Estimated by a model fitted to DFT

Calculations on a nearest-neighbor Fe_i–Mn_i pair in 2H-WS2 (P63/mmc) with ML-HSE06 (remark: shallow levels aren't counted) yield a (2+/+) defect level above the top of the valence band of 0.71 eV.
Calculations on a nearest-neighbor La_Zr–P_Zr pair in monoclinic ZrO2 (P21/c) with estimated HSE06 (remark: shallow levels aren't counted) yield a (2+/+) defect level above the top of the valence band of 0.25 eV.
Calculations on S on O's site next to interstitial Cr in rutile SnO2 (P42/mnm) with surrogate HSE06 yield an Eb (S_O^4+ + Cr_i^3+ ⇌ (S_O–Cr_i)^7+, positive if bound) of -2.39 eV.
Calculations on a nearest-neighbor Ag_In–Si_In pair in bixbyite In2O3 with ML-predicted HSE06 yield an Eb (Ag_In^2- + Si_In^+ ⇌ (Ag_In–Si_In)^-, positive if bound) of 1.08 eV.
With ML-r²SCAN, we obtain for diffusion of interstitial Ge in bixbyite Sc2O3 (Ia-3) (q = +2) a migration barrier of 1.69 eV.
Calculations on a nearest-neighbor Sr_Si–Mn_i pair in zircon-type ZrSiO4 with estimated HSE06 yield an Eb (Sr_Si^0 + Mn_i^3+ ⇌ (Sr_Si–Mn_i)^3+, positive if bound) of 1.97 eV.
Calculations on a H interstitial neighboring a vanadium interstitial in Ge-I with surrogate HSE06 yield an Eb (neutral defects, positive if bound) of 2.01 eV.
With surrogate HSE06, we obtain for a nearest-neighbor Cl_O–Se_O pair in argutite (GeO2) (remark: shallow levels aren't counted) a (3+/2+) defect level above the top of the valence band of 0.51 eV.
Calculations on F on C's site next to Lu on Si's site in 4H-SiC (P63mc) with surrogate HSE06 yield an Eb (F_C^0 + Lu_Si^- ⇌ (F_C–Lu_Si)^-, positive if bound) of 2.4 eV.
With ML-estimated HSE06, we obtain for Nb on Zn's site next to Zr on Zn's site in wurtzite ZnO (P63mc) an Eb (Nb_Zn^2+ + Zr_Zn^2+ ⇌ (Nb_Zn–Zr_Zn)^4+, positive if bound) of -1.58 eV.
Calculations on a nearest-neighbor Mg_Hf–Cu_i pair in o-HfO2 (Pca21) with ML-predicted HSE06 (remark: shallow levels aren't counted) yield a donor ionization energy (+/0) of 5.02 eV.
Calculations on Sb on B's site next to interstitial H in BN (F-43m) with ML-predicted HSE06 yield an Eb (Sb_B^2+ + H_i^+ ⇌ (Sb_B–H_i)^3+, positive if bound) of -1.11 eV.
With surrogate HSE06, we obtain for a nearest-neighbor Mn_Si–O_i pair in Si2N2O (Cmc21) (remark: shallow levels aren't counted) a (3−/4−) defect level above the top of the valence band of 5.18 eV.
With ML-HSE06, we obtain for a nearest-neighbor In_La–Te_O pair in A-type La2O3 an Eb (In_La^0 + Te_O^2+ ⇌ (In_La–Te_O)^2+, positive if bound) of 1.17 eV.
With ML-r²SCAN, we obtain for vacancy-mediated Ta diffusion on the Y sublattice in rhombohedral YOF (R-3m) (q = -1) a migration barrier of 3.54 eV.
Calculations on a nearest-neighbor Mn_Ga–Ni_i pair in monoclinic Ga2O3 with surrogate HSE06 (remark: shallow levels aren't counted) yield a (+/0) defect level above the top of the valence band of 2.75 eV.
Calculations on interstitial Cu next to interstitial H in alpha-quartz SiO2 (P3221) with surrogate HSE06 yield an Eb (neutral defects, positive if bound) of 4.11 eV.
Calculations on diffusion of interstitial P in zinc blende GaAs (F-43m) (q = 0) with ML-estimated r²SCAN yield a migration barrier of 0.78 eV.
Calculations on a nearest-neighbor Re_Si–C_i pair in diamond cubic Si with ML-estimated HSE06 yield an Eb (Re_Si^0 + C_i^0 ⇌ (Re_Si–C_i)^0, positive if bound) of 1.87 eV.
With surrogate HSE06, we obtain for a nearest-neighbor Cl_i–H_i pair in cubic BAs an Eb (EF at the CBM, positive if bound) of 0.23 eV.
With surrogate HSE06, we obtain for diffusion of interstitial Fe in tetragonal SnO (P4/nmm) (q = +2) a migration barrier of 0.64 eV.
With surrogate HSE06, we obtain for a nearest-neighbor K_Ga–Na_i pair in cubic GaP (remark: shallow levels aren't counted) a (+/0) defect level above the top of the valence band of 0.33 eV.
With estimated HSE06, we obtain for a nearest-neighbor Be_Al–Ti_Al pair in α-Al2O3 (R-3c) (remark: shallow levels aren't counted) a (−/2−) defect level above the top of the valence band of 6.82 eV.
With ML-predicted HSE06, we obtain for a nearest-neighbor Cl_P–Cl_P pair in zinc blende InP (F-43m) an Eb (Cl_P^0 + Cl_P^+ ⇌ (Cl_P–Cl_P)^+, positive if bound) of 0.54 eV.